Within ML-r²SCAN+rVV10 on a learned potential's paths, Te vacancy diffusion in Bi₄Sb₃Te in P3̄m1, No. 164 (path: the easiest) is found to have a migration energy of 1.63 eV. GaAs₁₋ₓSbₓ (x = 0.75)/In₀.₈₇₅Ga₀.₁₂₅As₀.₈₇₅P₀.₁₂₅ on InAs(001) was studied in ML-HSE06 with spin–orbit coupling (remark: this method failed a lab check), where its valence-band offset (GaAs₀.₂₅Sb₀.₇₅ minus In₀.₈₇₅Ga₀.₁₂₅As₀.₈₇₅P₀.₁₂₅) equals 0.52 eV.